# Approximate values from a learned model for known or invented materials

| compound | space group | case | method | remark | result |
|---|---|---|---|---|---|
| amorphous Y2O3-SiO2-Al2O3 (molar ratio 34.6:49.6:15.8) | - | - | an ML model of a learned potential | - | density ρ 3.88 g/cm^3 |
| tetragonal BaRbSeF | P4/nmm | Rb monovacancy (VRb) | ML-DD-RSH-CAM | further charges may be stable | E(0/1-) - E_VBM 1.13 eV |
| interface of AlAs with In0.1875Al0.375Ga0.4375As, strained to GaAs (001) | - | - | ML-HSE06 with spin–orbit coupling | this method failed a lab check | valence band step from In0.1875Al0.375Ga0.4375As to AlAs -0.44 eV |
| amorphous SiO2-HfO2 (47 mol% HfO2, balance SiO2) | - | - | ML-r²SCAN+rVV10 | a learned potential made the glass | Young's modulus 87 GPa |
| monoclinic AgBiGe2Se4 | Cm | (010) surface, from the bulk band edges | ML-HSE06 | - | ionisation energy 5.06 eV |
| orthorhombic Pd2PtAg | Cmmm | - | ML-r²SCAN | without LO-TO splitting | highest-frequency Γ mode without LO–TO splitting 216 cm^-1 |
| Hf2MgZr9Ta2Sn4N18 | Cm | - | ML-r²SCAN | - | modulus of elasticity in shear 74 GPa |
| interface of Zn0.75Mg0.25S0.4375Te0.5625 with InAs, strained to GaAs (001) | - | - | ML-HSE06 with spin–orbit coupling | this method failed a lab check | valence band step from InAs to Zn0.75Mg0.25S0.4375Te0.5625 -0.63 eV |